Crystal, Theory, Remark, Energy of formation from the elements [eV atom⁻¹]
amorphous Ni67N33, ML-r²SCAN, a learned potential made the glass, 0.21
"melt-quenched amorphous zirconium hafnium niobium strontium oxide (Hf/(Zr+Hf+Nb+Sr) = 0.3, Nb/(Zr+Hf+Nb+Sr) = 0.26, Sr/(Zr+Hf+Nb+Sr) = 0.11)", ML-r²SCAN+rVV10, a learned potential made the glass, -3.43
"melt-quenched amorphous Zr-H (37 at.% H, balance Zr, ρ = 2.461 g/cm³)", ML-r²SCAN+rVV10, a learned potential made the glass, -0.23
melt-quenched amorphous Te-Zr-Sn-O (cation ratio Te:Zr:Sn = 49:43:8), ML-r²SCAN+rVV10, a learned potential made the glass, -2.25
"melt-quenched amorphous germanium zinc indium aluminum oxide (Zn/(Ge+Zn+In+Al) = 0.28, In/(Ge+Zn+In+Al) = 0.17, Al/(Ge+Zn+In+Al) = 0.13)", ML-r²SCAN+rVV10, a learned potential made the glass, -1.90
"melt-quenched amorphous zirconium tantalum niobium tellurium oxide (Ta/(Zr+Ta+Nb+Te) = 0.27, Nb/(Zr+Ta+Nb+Te) = 0.2, Te/(Zr+Ta+Nb+Te) = 0.18)", ML-r²SCAN+rVV10, a learned potential made the glass, -2.88
"a-Co-Fe-Cu (15 at.% Fe and 13 at.% Cu, balance Co)", ML-r²SCAN, a learned potential made the glass, 0.12
"melt-quenched amorphous silicon lanthanum aluminum oxide (La/(Si+La+Al) = 0.3, Al/(Si+La+Al) = 0.2)", ML-r²SCAN+rVV10, a learned potential made the glass, -3.30
melt-quenched amorphous ITZO (Zn:In:Sn = 63:20:17), ML-r²SCAN+rVV10, a learned potential made the glass, -1.65
"melt-quenched amorphous S-Sb-Ge (25 at.% Sb and 11 at.% Ge, balance S)", ML-r²SCAN+rVV10, a learned potential made the glass, -0.21
amorphous Zr52Ca28B10P10, ML-r²SCAN, a learned potential made the glass, -0.17
"melt-quenched amorphous Se-Sb-As (10 at.% Sb and 5 at.% As, balance Se)", ML-r²SCAN+rVV10, a learned potential made the glass, 0.03
amorphous Al74Fe13Sr13 oxide, ML-r²SCAN+rVV10, a learned potential made the glass, -3.12
"melt-quenched amorphous zirconium phosphorus barium oxide (P/(Zr+P+Ba) = 0.33, Ba/(Zr+P+Ba) = 0.13)", ML-r²SCAN+rVV10, a learned potential made the glass, -3.27
"a-Fe-Ta-Zr (34 at.% Ta and 21 at.% Zr, balance Fe)", ML-r²SCAN, a learned potential made the glass, 0.14
amorphous Sc38Nb35Al27 oxide, ML-r²SCAN+rVV10, a learned potential made the glass, -3.28
"melt-quenched amorphous zinc titanium aluminum indium oxide (Ti/(Zn+Ti+Al+In) = 0.29, Al/(Zn+Ti+Al+In) = 0.22, In/(Zn+Ti+Al+In) = 0.15)", ML-r²SCAN+rVV10, a learned potential made the glass, -2.58
amorphous Si67C28H5 at 2.149 g/cm³, ML-r²SCAN+rVV10, a learned potential made the glass, 0.32
"melt-quenched amorphous boron sodium aluminum oxide (Na/(B+Na+Al) = 0.17, Al/(B+Na+Al) = 0.08)", ML-r²SCAN+rVV10, a learned potential made the glass, -2.58
"melt-quenched amorphous Se-Sb-Ge-Te (35 at.% Sb, 12 at.% Ge and 10 at.% Te, balance Se)", ML-r²SCAN+rVV10, a learned potential made the glass, -0.11
"melt-quenched amorphous silicon germanium niobium oxide (Ge/(Si+Ge+Nb) = 0.2, Nb/(Si+Ge+Nb) = 0.08)", ML-r²SCAN+rVV10, a learned potential made the glass, -2.71
amorphous Sr44Al42Si14 oxide, ML-r²SCAN+rVV10, a learned potential made the glass, -3.25
"melt-quenched amorphous W-N (17 at.% N, balance W)", ML-r²SCAN, a learned potential made the glass, 0.24
amorphous Sn49Al23In20Ga8 oxide, ML-r²SCAN+rVV10, a learned potential made the glass, -2.08
"melt-quenched amorphous WSiSrON (21.4 at.% W, 5.4 at.% Si, 1.4 at.% Sr, 62.5 at.% O and 9.3 at.% N)", ML-r²SCAN+rVV10, a learned potential made the glass, -2.24
"melt-quenched amorphous tungsten magnesium aluminum oxide (Mg/(W+Mg+Al) = 0.26, Al/(W+Mg+Al) = 0.1)", ML-r²SCAN+rVV10, a learned potential made the glass, -2.47
melt-quenched amorphous silicon aluminum oxide (Al/(Si+Al) = 0.34), ML-r²SCAN+rVV10, a learned potential made the glass, -3.01
"melt-quenched amorphous Sc-W-H (4 at.% W and 4 at.% H, balance Sc, ρ = 2.310 g/cm³)", ML-r²SCAN+rVV10, a learned potential made the glass, 0.18
"melt-quenched amorphous Mg-Si (46 at.% Si, balance Mg, ρ = 2.404 g/cm³)", ML-r²SCAN+rVV10, a learned potential made the glass, 0.12
"melt-quenched amorphous Se-Ge-Te (27 at.% Ge and 10 at.% Te, balance Se)", ML-r²SCAN+rVV10, a learned potential made the glass, -0.15
"a-Co-Ni-W-Hf (28 at.% Ni, 16 at.% W and 6 at.% Hf, balance Co)", ML-r²SCAN, a learned potential made the glass, 0.12
"melt-quenched amorphous Zr-As-Ge-Te (25 at.% As, 14 at.% Ge and 5 at.% Te, balance Zr)", ML-r²SCAN+rVV10, a learned potential made the glass, -0.88